{"formula": "amorphous NbBaAlOxNy (Nb:Ba:Al = 62:22:16, O:N = 31:69)", "xc": "ML-r2SCAN+rVV10", "remark": "a learned potential made the glass", "Young's modulus [GPa]": 96}
{"formula": "amorphous SiZrOxNy (Si:Zr = 85:15, O:N = 84:16)", "xc": "ML-r2SCAN+rVV10", "remark": "a learned potential made the glass", "Young's modulus [GPa]": 90}